Machine-learning estimates, not calculations

[ML-r2SCAN+rVV10] fcc Rh(111)/cubic RbCl(100) (remark: this method failed a lab check: work of separation): work of separation = 0.47 J/m²
[ML-r2SCAN+rVV10] Pnma TiSi(210) on Pnma SrIn2O4(001) (remark: this method failed a lab check: work of separation): work of separation = 1.51 J/m²
[ML-r2SCAN+rVV10] CrB-type TaB(111)/monoclinic NbSb₂(20-1): work of separation = 2.33 J/m²
[ML-r2SCAN+rVV10] R-3m Y2C(0001) on P63/mmc MnAs(10-10): work of separation = 2.33 J/m²